Compound	Space group	System	Theory	Remark	Result
CrSn(SiO4)2	P21/m	(010) surface, from the bulk band edges	ML-HSE06 hybrid DFT	-	ionization energy 8.7 eV
monoclinic CuBe3BS5	Pm	-	ML-r2SCAN meta-GGA	-	hole effective mass 0.9 m₀
orthorhombic Co3B7O13Br	F222	-	ML-HSE06 hybrid DFT	-	electronic part of the relative permittivity (εel) 3.3
SrMn2O4	Fddd	-	ML-HSE06 hybrid DFT	-	estimated band-gap energy 3.7 eV
SnO2-terminated cubic perovskite-structured BaSnO3(001)/Mo(110) interface	-	-	ML-r²SCAN+rVV10	this method failed a lab check	interfacial cleavage energy 2.8 J m-2
CdAs2(100)/Sr2Sn(100) heterojunction	-	-	ML-r²SCAN+rVV10 with HSE06 band edges	-	valence-band edge of the film above that of the substrate -0.7 eV
crystalline MnNiC2 on amorphous HfO2 with 7 O/nm² between them	-	-	ML-r2SCAN meta-GGA	a learned potential made the glass	unrelaxed W_sep 2.7 J m-2
orthorhombic BaSr3Ca4Br4Cl12	Pbcn	absolute temperature 300 K	ML-r²SCAN+rVV10	-	lattice thermal conductivity κ_pure of isotopically pure material 0.6 W m⁻¹ K⁻¹
Mg6ZnAlSbTe7	Pmn21	-	ML-r²SCAN+rVV10	-	G-modulus 16 GPa
Ga8CrV7O24	P-3m1	-	ML-r²SCAN+U+rVV10	-	incompressibility 217 GPa
orthorhombic TbTcAu	Imma	-	ML-r2SCAN meta-GGA	4f levels left out	estimated band-gap energy 0.0 eV
monoclinic Ba3Be2As4	C2/c	Se on the As site	ML-HSE06 hybrid DFT	further charges may be stable	(+/0) charge transition level above the VBM 0.7 eV
a-HfSiO4 covered by crystalline MoTa	-	-	ML-r2SCAN meta-GGA	a learned potential made the glass; this method failed a lab check	metal gate effective work function 4.2 eV
triclinic NaInB2N2H10	P-1	-	ML-HSE06 hybrid DFT	-	estimated band-gap energy 4.7 eV
Sc2O3	Ia-3	Sc migration by the vacancy mechanism, charge: 3, path: the easiest	ML-r²SCAN on a learned potential's paths	-	migration energy 2.3 eV
amorphous Ag–Te–Se (4 at.% Ag, 14 at.% Te and 82 at.% Se)	-	-	ML-r²SCAN with HSE06's shift	a learned potential made the glass; this method failed a lab check	estimated Tauc gap 0.9 eV
rhombohedral Ba6SrZr(BO3)6	R-3	Hf on the Ba site	ML-HSE06 hybrid DFT	further charges may be stable	(0/-) charge transition level above the VBM 5.4 eV
amorphous Ge–Si–Se–S (43 at.% Ge, 13 at.% Si, 11 at.% Se and 33 at.% S)	-	-	an ML model of a learned potential	-	mass density ρm 3.4 g/cm^3
VAu2/AlP(110) metal-semiconductor junction	-	-	ML-r2SCAN meta-GGA	-	interface energy per unit area 0.9 J m-2
tetragonal HfO2	P42/mnm	Rh on the Hf site	an ML model of the study of a defect (r²SCAN, against HSE06's band edges)	further charges may be stable	E_f(defect) at EF = (EV + EC)/2 for the most favorable chemical potentials 0.7 eV
triclinic C24H32CuN4O6 (10-1) surface	P-1	-	ML-r²SCAN+rVV10	-	ionization energy 5.1 eV
tetragonal Ca2O5Ga2	P4/mmm	-	ML-r2SCAN meta-GGA	-	estimated band-gap energy 1.6 eV
Zr4GeSeO9	P4/nmm	interstitial Zr, in the growth that favours it most	ML-r²SCAN with HSE06 band edges	further charges may be stable	defect formation enthalpy with the Fermi energy at midgap 6.6 eV
lithium niobate-structured LiNbO3(11−20)/RuAl(110) interface	-	-	ML-r²SCAN+rVV10	this method failed a lab check	interfacial cleavage energy 1.5 J m-2